ML-DFT (r2SCAN) gives MgTiB2N4 (I-4) (temperature: 300) a mean lattice thermal conductivity with one isotope of each element at 300 K by the Boltzmann equation in r2SCAN of 43 W/(m K).
ML-DFT (r2SCAN) gives Mg3B7O13I (F-43c) (remark: without LO-TO splitting) a top optical phonon of 1238 cm-1.
ML-r2SCAN+rVV10 predicts that the Hf-terminated HfB₂(0001)–Co(0001) interface (remark: this method failed a lab check) has a work of separation of 5.00 J/m².
ML-r2SCAN on a learned potential's paths gives sulfur hopping between interstitial positions in Cd₄Se₃S (#215) (path: the easiest) a migration barrier of 0.53 eV.
ML-r2SCAN+rVV10 with HSE06 band edges gives S vacancy in Ag2GeTeS2 (Cmc21) (in the growth that favours it most) (remark: further charges may be stable) a formation energy with Fermi level in mid gap of 0.66 eV.
ML-r2SCAN+rVV10 gives AuCu₄Sb₃ (#15) an energy of formation of 0.05 eV/atom.
ML-DFT (r2SCAN) gives RhNiV₂ (#123) an energy of formation of -0.29 eV/atom.
ML-HSE06+SOC predicts that In0.3125Ga0.6875As0.75Sb0.25/In0.5Al0.1875Ga0.3125As on In0.5625Al0.4375P(001) (remark: this method failed a lab check) has an electron barrier from the first layer into the second of 0.00 eV.
ML-DFT (r2SCAN) predicts that Al alloyed with Br (T = 850 K) has a free energy of segregation to grain boundaries of -1.60 eV.
ML-r2SCAN+rVV10 with HSE06 band edges predicts that the Sr-terminated SrHfO₃(101)–Sr(111) interface has an electron barrier of 1.26 eV.
ML-hybrid DFT (HSE06) predicts that Ca₄Fe₈Ba₅O₂₁ (#87) has an electronic permittivity of 4.42.
ML-DFT (r2SCAN) predicts that Ga₂Fe₄Mg₃ (#164) has a plasma frequency of 4.66 eV.
ML-r2SCAN with HSE06's shift predicts that amorphous Ge38Se52Te10 (remark: a learned potential made the glass; this method failed a lab check) has a predicted Tauc gap of 1.11 eV.
ML-hybrid DFT (HSE06) gives GaSiS₃ (#8) an electronic permittivity of 5.25.
ML-r2SCAN+rVV10 gives the (001) face of Bi₂PdSr (#129) a work function of 4.30 eV.
ML-r2SCAN with HSE06 band edges gives aluminum incorporated on the germanium sublattice (Al_Ge) in CdCu₂GeSe₃S (#8) (at the chemical potential limit most favorable to the defect) (remark: further charges may be stable) a formation energy with Fermi level in mid gap of 0.57 eV.
ML-r2SCANh gives PbFrAs (#160) a predicted band gap of 0.90 eV.
ML-hybrid DFT (HSE06) gives ScAmN₂ (#166) a predicted band gap of 0.00 eV.
ML-DFT (r2SCAN) predicts that Ga₃ZnCa₄ (#5) has an energy of formation of -0.43 eV/atom.
ML-r2SCAN+rVV10 predicts that amorphous Sb42S29Se29 (remark: a learned potential made the glass) has a density of 4.72 g/cm³.
ML-r2SCAN+rVV10 predicts that the (01-11) surface of Ca3Co2Sn5S10 (P3m1) has an ionization energy of 4.51 eV.
ML-r2SCAN+rVV10 gives the (001) surface of Ba2LaRh (P4/nmm) a work function of 2.51 eV.
an ML model of a dielectric-dependent hybrid+SOC gives the Ba₀.₅Ca₀.₅TiO₃/Ba₀.₅Ca₀.₅SnO₃ heterojunction (substrate: LaScO₃(001)) (remark: this method failed a lab check) a hole barrier from the first layer into the second of 0.96 eV.
ML-r2SCAN+rVV10 with HSE06 band edges gives the LaAlO₃(11−20)–CoAl(110) interface an electron barrier of 1.56 eV.